{"compound": "lead (001)/olivine-structured beryllium aluminate (101)", "method": "ML-r²SCAN+rVV10 with HSE06 band edges", "Schottky barrier height for electrons [eV]": 4.61}
{"compound": "BaSr2Ge6", "space_group": "#2", "method": "ML-r2SCAN", "K_0 [GPa]": 39.3}